Estimates for ideal, clean interfaces

Crystal; Theory; Remark; Result
NaTl-type LiGa(110) on a bcc Na(100) substrate; ML-predicted r2SCAN+rVV10; -; separation work 0.81 J/m2
P63/mcm Ti5Si3(10-10) on Fm-3m PbSe(100); ML-predicted r2SCAN+rVV10; this method failed a lab check: work of separation; separation work 2.37 J/m2
tetragonal Hf2Ge(112) on a cubic YZn(100) substrate; ML-predicted r2SCAN+rVV10; -; separation work 2.87 J/m2
cubic Ba2MgWO6(100) on a spinel Co3O4(100) substrate; ML-predicted r2SCAN+rVV10; -; separation work 2.48 J/m2
K(110)/Ta2C(01−12) interface; ML-predicted r2SCAN+rVV10; this method has passed no lab check, and failed one on pairs that react; ideal work of separation (W_sep) 1.05 J/m2
monoclinic TaS3(10-2) on an orthorhombic NiGe(001) substrate; ML-predicted r2SCAN+rVV10; -; separation work 0.82 J/m2
Pm-3m Ni3Si(111) on P21/c As2Se3(010); ML-predicted r2SCAN+rVV10; this method failed a lab check: work of separation; separation work 1.26 J/m2
rhombohedral KPrO2(0001) on a monoclinic AlNbO4(001) substrate; ML-predicted r2SCAN+rVV10; -; separation work 0.62 J/m2
B2 TiRe(111) on an orthorhombic Bi2O2S(110) substrate; ML-predicted r2SCAN+rVV10; this method failed a lab check: work of separation; separation work 2.77 J/m2
α-Pa(101) on a trigonal Rb2PtC2(10-10) substrate; ML-predicted r2SCAN+rVV10; this method failed a lab check: work of separation; separation work 0.98 J/m2
Immm Sr2PdO3(001) on Pm-3m BaSnO3(110); ML-predicted r2SCAN+rVV10; -; separation work 0.92 J/m2
Cmcm ZrSi(001) on P63mc GaN(11-20); ML-predicted r2SCAN+rVV10; this method failed a lab check: work of separation; separation work 2.08 J/m2
C15 ScNi2(111) on a L12 VIr3(111) substrate; ML-predicted r2SCAN+rVV10; -; separation work 5 J/m2
rock-salt ThP(100) on a tetragonal SnF4(001) substrate; ML-predicted r2SCAN+rVV10; this method failed a lab check: work of separation; separation work 1.66 J/m2
cubic YP(100) on a hexagonal TaSi2(0001) substrate; ML-predicted r2SCAN+rVV10; -; separation work 2.26 J/m2
tetragonal Mn2Au(103) on a cubic ZrRu(110) substrate; ML-predicted r2SCAN+rVV10; -; separation work 3.43 J/m2
orthorhombic Nb2B3(111) on a B2 TiRe(100) substrate; ML-predicted r2SCAN+rVV10; -; separation work 5.04 J/m2
TiAl(101) on NbSi2(11−21) (C40 structure); ML-predicted r2SCAN+rVV10; this method has passed no lab check, and failed one on pairs that react; ideal work of separation (W_sep) 3.58 J/m2
Fm-3m MgO(100) on Pm-3m CsCl(100); ML-predicted r2SCAN+rVV10; -; separation work 0.31 J/m2
Pnma YF3(010) on F-43m YNiBi(110); ML-predicted r2SCAN+rVV10; -; separation work 0.73 J/m2
tetragonal CaHCl(001) on a rhombohedral Sr3P2O8(0001) substrate; ML-predicted r2SCAN+rVV10; -; separation work 0.21 J/m2
cubic LaSn3(111) on a D03 Fe3Al(111) substrate; ML-predicted r2SCAN+rVV10; -; separation work 2.48 J/m2
tetragonal Nb5Se4(100) on a hexagonal Nb3S4(10-10) substrate; ML-predicted r2SCAN+rVV10; -; separation work 1.76 J/m2
C40 NbGe2(10-10) on a cubic Cu3TaSe4(110) substrate; ML-predicted r2SCAN+rVV10; this method failed a lab check: work of separation; separation work 1.22 J/m2